Surrogate-model predictions

With ML-predicted HSE06, we obtain for the Fe-on-Sn substitution and K on the Sn sublattice side by side in litharge-type SnO (remark: shallow levels aren't counted) an energy of the 0/-1 transition above the valence band top of 0.59 eV.
Calculations on a tin atom occupying a carbon site next to a Mn_i interstitial in cubic diamond (C) with surrogate HSE06 (remark: shallow levels aren't counted) yield a ε(+1/0) above the valence band maximum of 3.89 eV.
With ML-r2SCAN, we obtain for mobile interstitial B in charge state -1 in Ga2O3 (β-phase) a migration energy of 1.59 eV.
With ML-HSE06, we obtain for the Zn vacancy beside a N atom occupying a S site in zinc-blende ZnS an energy lowering upon pairing, N_S(0) + v_Zn(+1) → N_S–v_Zn(+1) of 1.4 eV.
Calculations on Sc on Ga's site next to W on Ga's site in zinc-blende GaSb with ML-estimated HSE06 yield a binding energy with the Fermi level at the conduction band's bottom of 0.09 eV.
Calculations on Be on Si's site next to Pd on Si's site in silicon with estimated HSE06 yield a neutral complex dissociation energy of 2.36 eV.
Calculations on interstitial S atoms in charge state 0 in zinc-blende GaP with ML-estimated HSE06 yield a migration energy of 1.16 eV.
With ML-predicted HSE06, we obtain for the Ca_Si-Ga_Si complex in sinoite (Si2N2O) a E_B (neutral) of 1.04 eV.
With estimated HSE06, we obtain for one O atom in an interstitial position in the first coordination shell of the Si_Al substitutional defect in wurtzite AlN (remark: shallow levels aren't counted) a transition level above valence band (+1/-1) of 2.64 eV.
With ML-predicted HSE06, we obtain for the 1NN complex of Ca occupying one Cu site with the F_O substitutional defect in cuprite Cu2O a binding energy (positive if they attract) (between neutral defects) of 2.24 eV.
Calculations on the F_O-Li_i pair in monoclinic HfO2 with ML-predicted HSE06 yield a binding energy (attraction positive) for F_O(-1) + Li_i(-1) → F_O–Li_i(-2) of 0.57 eV.
Calculations on Li on Ga's site next to interstitial K in InGaZnO4 (P2/m) (an ordered alloy) with estimated HSE06 yield a pair binding energy at total charge +1 of 0.61 eV.
With ML-HSE06, we obtain for an interstitial F atom with an interstitial Ni atom as its nearest neighbour in zinc-blende GaAs (remark: shallow levels aren't counted) a ε(0/-1) measured down from the conduction band edge of 0.81 eV.
Calculations on the F_O substitutional defect and one Ca atom in place of a host Sn atom on neighbouring sites in tetragonal rutile SnO2 with ML-estimated HSE06 yield an energy lowering upon pairing, Ca_Sn(0) + F_O(+1) → Ca_Sn–F_O(+1) of 0.94 eV.
Calculations on Mo on Ga's site next to interstitial N in hexagonal GaN with estimated HSE06 yield an energy released by the reaction Mo_Ga(0) + N_i(-1) → Mo_Ga–N_i(-1) of 1.51 eV.
Calculations on Si occupying one C site with a single Mg atom replacing Si as its nearest neighbour in 4H-SiC (P63mc) with ML-estimated HSE06 (remark: shallow levels aren't counted) yield a transition level above valence band (+2/0) of 0.92 eV.